Estimates for ideal, clean interfaces

palmierite-type Ba3P2O8(0001) with a cubic YH2(111) overlayer; ML-predicted r²SCAN+rVV10 (remark: this method failed a lab check: work of separation); work of separation: 0.26 J/m²
Pb(111) on Sr-terminated SrHfO3(101); ML-predicted r²SCAN+rVV10 (remark: this method failed a lab check: a work of adhesion's change between two substrates); work of separation: 0.54 J/m²
I41/amd Sn(110) on P4mm BaTiO3(100); ML-predicted r²SCAN+rVV10 (remark: this method failed a lab check: work of separation); work of separation: 0.66 J/m²
trigonal TiS2(0001) with a tetragonal Hf5Te4(110) overlayer; ML-predicted r²SCAN+rVV10 (remark: this method failed a lab check: work of separation); work of separation: 1.1 J/m²
tetragonal K2UO4(001) with a bcc Na(100) overlayer; ML-predicted r²SCAN+rVV10 (remark: this method failed a lab check: work of separation); work of separation: 0.51 J/m²
tetragonal CuInS2(110) with a FeB-type ZrGe(110) overlayer; ML-predicted r²SCAN+rVV10 (remark: this method failed a lab check: work of separation); work of separation: 1.55 J/m²
rhombohedral RbLuSe2(0001) with a hexagonal YGa2(10-11) overlayer; ML-predicted r²SCAN+rVV10 (remark: this method failed a lab check: work of separation); work of separation: 0.33 J/m²
cubic LaPd3(110) with a hexagonal C(0001) overlayer; ML-predicted r²SCAN+rVV10; work of separation: 0.76 J/m²
hexagonal Cr2AlC(10-10) with an orthorhombic IrSi(010) overlayer; ML-predicted r²SCAN+rVV10; work of separation: 2.51 J/m²
TiO2(110) (P42/mnm) with a monoclinic Lu2SiO5(10-1) overlayer; ML-predicted r²SCAN+rVV10; work of separation: 1.02 J/m²
orthorhombic K2Se3(010) with a fcc Al(100) overlayer; ML-predicted r²SCAN+rVV10 (remark: this method failed a lab check: work of separation); work of separation: 1.58 J/m²
1T-PdTe2(0001) with a tetragonal CuAu(001) overlayer; ML-predicted r²SCAN+rVV10; work of separation: 2 J/m²
P63/m Si3N4(0001) on Fm-3m Cs2ZrCl6(111); ML-predicted r²SCAN+rVV10; work of separation: 0.54 J/m²
cubic Ti2C(100) with a cubic RuAl(100) overlayer; ML-predicted r²SCAN+rVV10; work of separation: 6.75 J/m²
InSe(0001) (P63/mmc) with a cubic CoGa(111) overlayer; ML-predicted r²SCAN+rVV10 (remark: this method failed a lab check: work of separation); work of separation: 1.48 J/m²
Pd(001) on RuB2(110); ML-predicted r²SCAN+rVV10 (remark: this method has passed no lab check, and failed one on pairs that react); work of separation: 4.33 J/m²
tetragonal Ca4As2O(001) with a tetragonal BaNb4O6(001) overlayer; ML-predicted r²SCAN+rVV10 (remark: this method failed a lab check: work of separation); work of separation: 0.93 J/m²
tetragonal Ba3In2O6(001) with a defect chalcopyrite ZnIn2Se4(001) overlayer; ML-predicted r²SCAN+rVV10; work of separation: 0.92 J/m²
Pnma Ca2Sn(100) on P2/c InTaO4(010); ML-predicted r²SCAN+rVV10; work of separation: 1.6 J/m²
cubic SrSe(100) with a rhombohedral Bi2GeTe4(0001) overlayer; ML-predicted r²SCAN+rVV10; work of separation: 0.3 J/m²
trigonal SiO2(10-10) with an orthorhombic PdSi(011) overlayer; ML-predicted r²SCAN+rVV10 (remark: this method failed a lab check: work of separation); work of separation: 2.54 J/m²
Fm-3m VH2(111) on R-3m Bi2Te3(0001); ML-predicted r²SCAN+rVV10 (remark: this method failed a lab check: work of separation); work of separation: 0.39 J/m²
L12 CuAu3(110) with a Heusler Co2MnSn(111) overlayer; ML-predicted r²SCAN+rVV10; work of separation: 3.24 J/m²
C15 ZrW2(100) with a tetragonal W2B(001) overlayer; ML-predicted r²SCAN+rVV10; work of separation: 6.41 J/m²